According to ML-DFT (r2SCAN), Ac2Bi2O7 in I-4 has an energy-harvesting figure of merit FOM_max of 2.0 GPa. According to ML-DFT (r2SCAN), C3Cs2Mg2O11Pb2 in P21 has an energy-harvesting figure of merit FOM_max of 0.5 GPa. At the ML-r2SCAN+U and HSE06 level, MgO4V2 in C2221 shows an energy-harvesting figure of merit FOM_max of 0.3 GPa. According to ML-DFT (r2SCAN), CdGaSbS in R3m has an energy-harvesting figure of merit FOM_max of 0.1 GPa. At the ML-r2SCAN+U and HSE06 level, CCrTi(PO4)3 in R3c shows an energy-harvesting figure of merit FOM_max of 0.2 GPa. According to ML-r2SCAN+U and HSE06, Bi3O7W in C2221 has an energy-harvesting figure of merit FOM_max of 0.4 GPa. According to ML-DFT (r2SCAN), AsRhS in P213 has an energy-harvesting figure of merit FOM_max of 0.2 GPa. According to ML-DFT (r2SCAN), GaO4ScSr in P4mm has an energy-harvesting figure of merit FOM_max of 4.3 GPa. According to ML-DFT (r2SCAN), As2S6Ti in Fdd2 has an energy-harvesting figure of merit FOM_max of 0.3 GPa. At the ML-r2SCAN+rVV10 and r2SCAN level, MgBeGe2As4 in I-4 shows an energy-harvesting figure of merit FOM_max of 0.1 GPa. At the ML-DFT (r2SCAN) level, Sr3CuTi4O12 in Pm shows an energy-harvesting figure of merit FOM_max of 9.0 GPa. According to ML-DFT (r2SCAN), Al2Cl8Li4Mg2S3Si2 in P21 has an energy-harvesting figure of merit FOM_max of 0.5 GPa. At the ML-DFT (r2SCAN) level, CGa4O4 in Cmc21 shows an energy-harvesting figure of merit FOM_max of 2.7 GPa. At the ML-DFT (r2SCAN) level, Zn2LaPN4 in Pmn21 shows an energy-harvesting figure of merit FOM_max of 5.0 GPa. According to ML-DFT (r2SCAN), BeF4H4LiP in P1 has an energy-harvesting figure of merit FOM_max of 1.0 GPa. According to ML-DFT (r2SCAN), O18Sb3Sc7 in P1 has an energy-harvesting figure of merit FOM_max of 1.8 GPa. According to ML-r2SCAN+U and HSE06, CaCrNbO6Pb in Pc has an energy-harvesting figure of merit FOM_max of 1.5 GPa. According to ML-DFT (r2SCAN), strontium peroxide (SrO2) in Pna21 has an energy-harvesting figure of merit FOM_max of 0.3 GPa. According to ML-PBEsol+U, PdCrNbO6 in P42nm has an energy-harvesting figure of merit FOM_max of 1.8 GPa. At the ML-r2SCAN+rVV10 and r2SCAN level, Cd12O3S3Se2Te4 in I-42m shows an energy-harvesting figure of merit FOM_max of 1.0 GPa. At the ML-r2SCAN+rVV10 and r2SCAN level, Ca2PSbZn in Cmc21 shows an energy-harvesting figure of merit FOM_max of 1.0 GPa. At the ML-DFT (r2SCAN) level, ZnBiFeO4 in P3 shows an energy-harvesting figure of merit FOM_max of 8.2 GPa. According to ML-r2SCAN+rVV10 and r2SCAN, Ga2SeTe3Zn in P1 has an energy-harvesting figure of merit FOM_max of 0.1 GPa. At the ML-DFT (r2SCAN) level, AsGaO3 in R3m shows an energy-harvesting figure of merit FOM_max of 17.1 GPa. At the ML-DFT (r2SCAN) level, ordered Hf0.5Ti0.5O2 in P1 shows an energy-harvesting figure of merit FOM_max of 6.2 GPa. At the ML-DFT (r2SCAN) level, Cd2SnSiAs4 in I-4 shows an energy-harvesting figure of merit FOM_max of 0.1 GPa. At the ML-r2SCAN+rVV10 and r2SCAN level, BaTl2GeS4 in I222 shows an energy-harvesting figure of merit FOM_max of 1.5 GPa. According to ML-r2SCAN+rVV10 and r2SCAN, AgAl2AuTe4 in I-4 has an energy-harvesting figure of merit FOM_max of 0.3 GPa. According to ML-PBEsol+U, Ba6O15Te5 in R32 has an energy-harvesting figure of merit FOM_max of 1.3 GPa. According to ML-r2SCAN+rVV10 and r2SCAN, BeSSe2Zn2 in Cmc21 has an energy-harvesting figure of merit FOM_max of 0.1 GPa. At the ML-DFT (r2SCAN) level, BaLi2SnS4 in P3121 shows an energy-harvesting figure of merit FOM_max of 0.7 GPa. According to ML-DFT (r2SCAN), HfO4Sn in P21212 has an energy-harvesting figure of merit FOM_max of 0.3 GPa.